Estimates for ideal, clean interfaces

hexagonal Zr(10-11) grown on cubic LaSn₃(111)
functional: ML-predicted r2SCAN+rVV10
work of separation: 2.64 J m-2

Fm-3m Co2MnSi(110) on P4/nmm LaOF(100)
functional: ML-predicted r2SCAN+rVV10
remark: this method failed a lab check: work of separation
work of separation: 1.2 J m-2

P63/mmc NiSb(0001) on F-43m ZnS(110)
functional: ML-predicted r2SCAN+rVV10
remark: this method failed a lab check: work of separation
work of separation: 1.46 J m-2

orthorhombic Nd₂S₃(101) grown on tetragonal AlInAs₂(112) [zincblende (110)]
functional: ML-predicted r2SCAN+rVV10
work of separation: 0.56 J m-2

Fm-3m BaS(100) on P63/mmc LiO(0001)
functional: ML-predicted r2SCAN+rVV10
work of separation: 0.71 J m-2

cubic TbN(100) grown on cubic BaSe(100)
functional: ML-predicted r2SCAN+rVV10
work of separation: 0.47 J m-2

P63/mmc C(0001) on R-3m CaCN2(01-12)
functional: ML-predicted r2SCAN+rVV10
remark: this method failed a lab check: work of separation
work of separation: 0.29 J m-2

cubic HoNiSb(110) grown on tetragonal Cu₂HgSiTe₄(103)
functional: ML-predicted r2SCAN+rVV10
work of separation: 1.24 J m-2

R-3 Mo3Te4(10-11) on P-6m2 MoP(10-10)
functional: ML-predicted r2SCAN+rVV10
work of separation: 0.82 J m-2

cubic ScB₁₂(110) grown on cubic CdF₂(110)
functional: ML-predicted r2SCAN+rVV10
remark: this method failed a lab check: work of separation
work of separation: 2.31 J m-2

C2 BaTi2O5(10-1) on F-43m SiGe(110)
functional: ML-predicted r2SCAN+rVV10
work of separation: 1.42 J m-2

W(110) [Im-3m] grown on orthorhombic MgB₄(100)
functional: ML-predicted r2SCAN+rVV10
remark: this method failed a lab check: work of separation
work of separation: 3.14 J m-2

hexagonal Ti(10-11) grown on orthorhombic ZrPtGe(100)
functional: ML-predicted r2SCAN+rVV10
work of separation: 4.17 J m-2

hexagonal Ta₅N₆(0001) grown on cubic YPt₂(111)
functional: ML-predicted r2SCAN+rVV10
work of separation: 4.19 J m-2

P4/mmm TiAl(001) on P-31m Ta2N(11-2-1)
functional: ML-predicted r2SCAN+rVV10
work of separation: 5 J m-2

rhombohedral PdCoO₂(01-15) grown on orthorhombic GeS(100)
functional: ML-predicted r2SCAN+rVV10
remark: this method failed a lab check: work of separation
work of separation: 1.74 J m-2